# Estimates from a network trained on simulations for possibly hypothetical materials (not calculations)

Calculations on K2Rb2Sc3F12 in P2_1, No. 4 with ML-r2SCAN+U shifted to the HSE06 gap yield an optical absorption edge at 1 μm⁻¹ (direct transitions only) of 1.3 eV. With ML-r2SCAN shifted to the HSE06 gap, we obtain for Cd2Ti3O8 in C2/m an optical absorption edge at 1 μm⁻¹ (direct transitions only) of 4.3 eV. Calculations on Rb3TaSe2O2 in I4/mmm, No. 139 with ML-r2SCAN+rVV10 shifted to the HSE06 gap yield an optical absorption edge at 1 μm⁻¹ (direct transitions only) of 3.8 eV. Calculations on CsBC3BrCl9 in P2_13, No. 198 with ML-r2SCAN shifted to the HSE06 gap yield an optical absorption edge at 1 μm⁻¹ (direct transitions only) of 6.1 eV.